ordered Sr₃Si₁.₅Ge₀.₅Bi₂ (space group C2/m) by ML-r2SCAN+rVV10 → lowest plasmon energy 12.1 eV
Ca₂LaYPa₂Ir₂ (space group P1̄) by ML-r²SCAN → lowest plasmon energy 12.2 eV
Y₃GaTe (space group P6₃/mmc) by ML-r²SCAN → lowest plasmon energy 14.0 eV
Cd5SiSnB4Au5 (space group R-3m) by ML-r²SCAN → lowest plasmon energy 11.6 eV
Tb3NiSi2 (space group Pmm2) by ML-r²SCAN → lowest plasmon energy 14.8 eV
RhSnGe₂ (space group Pmc2₁) by ML-r²SCAN → lowest plasmon energy 17.1 eV
FeCo2Ir2 (space group P-6m2) by ML-r²SCAN → lowest plasmon energy 20.9 eV
Al₃TiZn₄ (space group Pm) by ML-r²SCAN → lowest plasmon energy 14.8 eV
Fe₂InSn (space group I4/mmm) by ML-r²SCAN → lowest plasmon energy 15.2 eV
TiPa₂Ir₉ (space group P3̄m1) by ML-r²SCAN → lowest plasmon energy 13.6 eV
La₈Ge₃AsS₄ (space group R3̄m) by ML-r2SCAN+rVV10 → lowest plasmon energy 12.5 eV
Zr₄NbZn₃ (space group P4/mmm) by ML-r²SCAN → lowest plasmon energy 16.1 eV
Sc2Co3Ge5 (space group Ibam) by ML-r²SCAN → lowest plasmon energy 18.0 eV
Al₂ZrZn (space group Imm2) by ML-r²SCAN → lowest plasmon energy 15.7 eV
Y₃Be₈In (space group R3m) by ML-r²SCAN → lowest plasmon energy 14.4 eV
Y₁₂Pd₆Bi (space group Im3̄) by ML-r²SCAN → lowest plasmon energy 12.0 eV
CaPd₃Cu₂ (space group Pmc2₁) by ML-r²SCAN → lowest plasmon energy 8.2 eV
ZrSiGe₂Ir₂ (space group Cmme) by ML-r²SCAN → lowest plasmon energy 20.6 eV
Zn₃InGa₄Pt₃ (space group I222) by ML-r²SCAN → lowest plasmon energy 14.4 eV
LaIr (space group Cmcm) by ML-r²SCAN → lowest plasmon energy 11.1 eV
CaSc5Mo4 (space group P4/mmm) by ML-r²SCAN → lowest plasmon energy 11.3 eV
BaLu2Rh (space group P63/mmc) by ML-r²SCAN → lowest plasmon energy 9.8 eV
Ta₃Nb₂Co (space group Cmmm) by ML-r²SCAN → lowest plasmon energy 21.5 eV
VRu2Ir (space group P1) by ML-r²SCAN → lowest plasmon energy 11.5 eV